Rough figures, taken from calculations and perturbed at random.

The dopant energy in bulk In0.5Al0.5P relative to bulk In0.5Ga0.5P obtained with approximate DFT-HSE06 for Te_P at the In0.5Al0.5P/In0.5Ga0.5P(001) interface (1.55·10¹⁴ at./cm²) is about 0.18 eV.
The partitioning energy (bulk Ge minus bulk Si) obtained with approximate DFT-r2SCAN for Ge on (111) Si with C substitution for either Ge or Si at the interface (1.95·10¹⁴ at./cm²) is 0.2 eV.
Result for Ge replacing Al, Ga or In at the interface of In0.5Al0.5P grown on (001) In0.5Ga0.5P (1.55·10¹⁴ at./cm²), approximate DFT-HSE06 level, dopant energy in bulk In0.5Al0.5P relative to bulk In0.5Ga0.5P: 0.1 eV.
Approximate DFT-HSE06 predicts the impurity energy in bulk Si0.75Ge0.25 relative to bulk silicon for Si0.75Ge0.25 on (110) Si with Ga substitution for either Ge or Si at the interface (1.19·10¹⁴ at./cm²) (remark: the alloy is an ordered stand-in) to be about -0.1 eV.
Based on approximate DFT-r2SCAN, the dopant energy in bulk AlN relative to bulk GaN for P_N at the AlN/GaN(0001) interface (2.85·10¹⁴ at./cm²) is estimated at about 1.49 eV.
Modelling Ge on (111) Si with Sn substitution for either Ge or Si at the interface (1.95·10¹⁴ at./cm²) with approximate DFT-HSE06, one finds that the partitioning energy (bulk Ge minus bulk Si) is about 0.06 eV.
System: Ge on (111) Si with Ga substitution for either Ge or Si at the interface (1.95·10¹⁴ at./cm²); functional: approximate DFT-r2SCAN; partitioning energy (bulk Ge minus bulk Si): -0.54 eV.
Using approximate DFT-r2SCAN, we find that the dopant energy in bulk Al0.25Ga0.75As relative to bulk GaAs for an interstitial hydrogen atom at the interface of Al0.25Ga0.75As grown on (001)-oriented GaAs (1.56·10¹⁴ at./cm²) is 0.0 eV.
Approximate DFT-r2SCAN predicts the energy of transfer from bulk Si0.75Ge0.25 to bulk silicon for N_Ge or N_Si at the interface between Si and the Si0.75Ge0.25(001) substrate (1.66·10¹⁴ at./cm²) (remark: another sort of site lies lower; the alloy is an ordered stand-in; a nearly equal site gives another shift) to be about 0.20 eV.
With the approximate DFT-r2SCAN functional, the impurity energy in bulk Si0.75Ge0.25 relative to bulk silicon for an interstitial hydrogen impurity at the film-substrate interface of Si0.75Ge0.25 on Si(110) (1.19·10¹⁴ at./cm²) (remark: the alloy is an ordered stand-in) works out to about 0.01 eV.
Approximate DFT-r2SCAN predicts the dopant energy in bulk In0.25Ga0.75N relative to bulk GaN for Cd substituting for Ga or In at the In0.25Ga0.75N/GaN(0001) interface (2.85·10¹⁴ at./cm²) (remark: a nearly equal site gives another shift) to be about -0.3 eV.
Based on approximate DFT-HSE06, the impurity energy in bulk Si0.75Ge0.25 relative to bulk silicon for C in place of Ge or Si at the interface of Si0.75Ge0.25 on Si(110) (1.19×10¹⁴ per cm²) (remark: the alloy is an ordered stand-in) is estimated at -0.03 eV.
The approximate DFT-HSE06 result for the dopant energy in bulk AlN relative to bulk GaN of Mg in place of Al or Ga at the interface of AlN on GaN(0001) (2.85×10¹⁴ per cm²) is 0.22 eV.
Next is Sc in place of Al or Ga at the interface of AlAs on GaAs(001) (1.56×10¹⁴ per cm²), where approximate DFT-r2SCAN puts the dopant energy in bulk AlAs relative to bulk GaAs at about -0.2 eV.
The approximate DFT-r2SCAN number for the impurity energy in bulk Si0.5Ge0.5 relative to bulk silicon of Si0.5Ge0.5 on (001) Si with Te substitution for either Ge or Si at the interface (1.69·10¹⁴ at./cm²) (remark: the alloy is an ordered stand-in) is 0.01 eV.
For the dopant energy in bulk Al0.25Ga0.75N relative to bulk GaN of Cd substituting for Al or Ga at the Al0.25Ga0.75N/GaN(0001) interface (2.85·10¹⁴ at./cm²), approximate DFT-HSE06 yields -0.02 eV.
According to approximate DFT-r2SCAN, the dopant energy in bulk AlAs relative to bulk GaAs for O in place of As at the interface of AlAs on GaAs(001) (1.56×10¹⁴ per cm²) (remark: a nearly equal site gives another shift) equals about -1.0 eV.
